Within ML-HSE06 with spin–orbit coupling, GaAs0.0625Sb0.9375/In0.3125Ga0.6875As0.1875Sb0.8125 on GaSb(001) (remark: this method failed a lab check) is found to have a ΔEv (GaAs0.0625Sb0.9375 relative to In0.3125Ga0.6875As0.1875Sb0.8125) of 0.01 eV.
ordered Hf0.6Zr0.4I4 (R3) was studied in ML-r2SCAN+U, where its incompressibility equals 8.0 GPa.
Cu5Te8IrPd3Ru3 (Cmm2) was studied in ML-DFT-r2SCAN, where its heat of formation equals -0.15 eV atom⁻¹.
Zn8Hg4Br3F21 (C2/c) was studied in ML-DFT-r2SCAN, where its lattice contribution to the thermal conductivity at 300 K (directional average, single isotope per element, r2SCAN + BTE) equals 1.18 W/(m K).
glassy SrO-HfO2 (45 mol% HfO2, balance SrO) was studied in ML-DFT-r2SCAN (remark: a learned potential made the glass), where its dielectric constant κ (static) equals 14.7.
Within ML-r2SCAN+rVV10, Sc4Zn3CdIn4Se16 (Cm) is found to have a heat of formation of -1.14 eV atom⁻¹.
amorphous As3Se97 was studied in ML-DFT-r2SCAN (remark: a learned potential made the glass), where its dielectric constant κ (static) equals 8.3.
Within ML-DD-RSH-CAM, Cd_Te in ordered Mg0.5Cd0.5Te (Cm) (remark: further charges may be stable) is found to have an acceptor ionization energy (0/1-) of 2.45 eV.
Within ML-DFT-r2SCAN, a neutral In vacancy in MgCuIn2 (Cmcm) (In-rich) is found to have a ΔEf of 0.66 eV.
Si3TcO (P42/m) was studied in ML-DFT-r2SCAN, where its estimated VBM–CBM gap equals 0.06 eV.
The (001) surface of Sc3SiSe2 (Immm) was studied in ML-r2SCAN+rVV10, where its E_vac − EF equals 3.25 eV.
Within ML-DFT-r2SCAN, CaPd7 (I-42m) is found to have a shear modulus G of 43.0 GPa.
Within ML-r2SCAN+U, BaNiIrO6 (P312) (remark: without LO-TO splitting) is found to have a highest phonon wavenumber at q = 0 (without LO–TO splitting) of 703 cm⁻¹.
Within ML-DFT-HSE06, Hg2ZrSO6 (R3m) is found to have an ε(0) of 20.9.
a (101)-oriented Mg2Ni3AgAu3 surface (P2/m) was studied in ML-DFT-r2SCAN, where its E_vac − EF equals 4.37 eV.
Within ML-DFT-HSE06, CdAl2SeS3 (P1) is found to have a heat of formation of -1.06 eV atom⁻¹.